Estimated by a model fitted to DFT

wurtzite GaN [P63mc], Y substituting for Ga in the first coordination shell of C on the N sublattice; estimated HSE06; energy released by the reaction C_N(0) + Y_Ga(0) → C_N–Y_Ga(0): 0.18 eV
baddeleyite-type HfO2, interstitial Li next to interstitial Li; ML-predicted HSE06; neutral-state association energy: 0.76 eV
4H-SiC [P63mc], nearest-neighbor pair of O on the C site and Ni at a C site; ML-predicted HSE06; complex binding energy for total charge 0: 2.11 eV